Estimates, from a fitted model

# ML-estimated hardness [GPa]; ML-estimated formation enthalpy [eV/atom]; ML-estimated Debye temperature [K]
B₂Mo₅Ge 15.9 -0.36 484
ZrWC₂ 21.0 -0.64 607
Ti₅WC₆ 32.7 -0.85 800
Cr₀.₉₅In₀.₀₅Te₁.₆ 2.74 -0.38 198
ScRh₃B₀.₉₃C₀.₀₇ 9.7 -0.74 397
Ti₂Al₀.₈₉Sn₀.₁₁B 8.0 -0.62 598
Yb₀.₉₇Ce₀.₀₃ 0.246 -0.03 115
Y₀.₈₂V₀.₀₇₅Ta₀.₀₂₅H₁.₀₈ 4.24 -0.62 386